Machine-learning estimates, not calculations

When the Fe_{i}–Cu_{Hf} pair in monoclinic hafnia is calculated with ML-predicted HSE, the pairing energy (positive = bound) for EF at the CBM is 0.62 eV.
When the Se_{Si}–O_{C} pair in 4H-silicon carbide is calculated with estimated HSE, the pairing energy (positive = bound) for O_{C}^+ + Se_{Si}^+ → (O_{C}–Se_{Si})^2+ is 2.27 eV.